These calculated values have been blurred a little, so none is exact.

For the unrelaxed work of adhesion for 1L-antimonene on a TaC(100) electrode, the approximate r²SCAN+rVV10 value is about 1.06 J/m2.
In the approximate r2SCAN meta-GGA description of largely disordered NbNi on amorphous ZrO2 (remark: a learned potential made the glass), the unrelaxed W_sep is about 3.6 J/m2.
Q: What is the approximate r2SCAN meta-GGA unrelaxed W_sep for crystalline WZrC₂ on HfO₂, interfacial oxygen 2 nm⁻² (remark: a learned potential made the glass)? A: 3.70 J/m2.
Approximate r2SCAN meta-GGA puts the unrelaxed W_sep for crystalline Ta₃Mo on HfO₂, interfacial oxygen 4.5 nm⁻² (remark: a learned potential made the glass) at 3.56 J/m2.
We consider WZr on amorphous HfO2 (remark: a learned potential made the glass), for which the approximate r2SCAN meta-GGA unrelaxed W_sep is 3.37 J/m2.
Approximate r2SCAN meta-GGA puts the unrelaxed W_sep for largely disordered HfIr on Al₂O₃ (remark: a learned potential made the glass) at about 4.54 J/m2.
Checked the approximate r2SCAN meta-GGA unrelaxed W_sep for crystalline Ni₃Al on Al₂O₃ (remark: a learned potential made the glass) and got about 1.70 J/m2.
The unrelaxed W_sep obtained with approximate r2SCAN meta-GGA for Mg on amorphous HfO2 (remark: a learned potential made the glass) is about 1.91 J/m2.
With approximate r²SCAN+rVV10, the unrelaxed work of adhesion for 1L-SnO on a Pt(100) electrode is 3.08 J/m2.
Evaluating the unrelaxed W_sep for crystalline Hf₃TaN₄ on Al₂O₃, interfacial oxygen 7 nm⁻² (remark: a learned potential made the glass) with approximate r2SCAN meta-GGA gives 4.40 J/m2.
The approximate r2SCAN meta-GGA functional places the unrelaxed W_sep for crystalline Hf₃NbC₄ on Al₂O₃, interfacial oxygen 4.5 nm⁻² (remark: a learned potential made the glass) at about 2.64 J/m2.
Turning to crystalline Ru₃Al on HfO₂, interfacial oxygen 4.5 nm⁻² (remark: a learned potential made the glass), the approximate r2SCAN meta-GGA unrelaxed W_sep amounts to 2.08 J/m2.
The approximate r²SCAN+rVV10 prediction for the unrelaxed work of adhesion of 1L-WSSe (S side down) on a Pt₃Sn(111) electrode is about 0.7 J/m2.
Approximate r²SCAN+rVV10 puts the unrelaxed work of adhesion for monolayer MoSe2 on MoSi2(110) at about 0.67 J/m2.
